Estimated by a model fitted to DFT

SiC (space group P63mc), diffusing Sn interstitials in the +4 charge state, 4H; ML-predicted r2SCAN; energy barrier for diffusion (excluding formation): 3.15 eV
HfSiO4 (space group I41/amd), Nb in interstitial configuration carrying total charge +5, zircon-type; ML-r2SCAN; hopping barrier for long-range diffusion: 1.27 eV
GaSb, Pd interstitial in charge state 0, zinc-blende; estimated r2SCAN; kinetic barrier to long-range diffusion: 0.32 eV
InGaAs2 (space group P-4m2), interstitial Ag atoms, q = +2, ordered zinc-blende; ML-estimated HSE06; migration enthalpy: 0.54 eV
ZrO2, Al_i carrying total charge +1, monoclinic; surrogate r2SCAN; migration enthalpy: 2.35 eV
AlAs (space group F-43m), interstitial W in charge state +3, zinc-blende; surrogate HSE06; migration barrier: 1.9 eV
GaN (space group P63mc), -3 state of vacancy-mediated Re_Ga (V_Ga partner), wurtzite; estimated r2SCAN; migration barrier: 2.47 eV
Al2O3 (space group C2/m), +2 state of Ta on interstitial sites, θ-phase; ML-estimated r2SCAN; rate-limiting migration barrier: 1.31 eV
LiTaO3 (space group R3c), mobile interstitial Re, q = +1, rhombohedral; ML-r2SCAN; diffusion barrier: 1.67 eV
ZnS, Ge on the Zn site paired with a Zn vacancy in the 0 charge state, zinc-blende; ML-predicted HSE06; migration barrier: 1.86 eV
Ge (space group Fd-3m), iron migration by the vacancy mechanism, diamond-cubic, on Ge's site, paired with a vacancy of Ge, charge -1; ML-predicted HSE06; hopping barrier for long-range diffusion: 1.03 eV
CdTe, Sn in interstitial configuration with charge +4, zinc-blende; ML-r2SCAN; activation energy for migration: 1.25 eV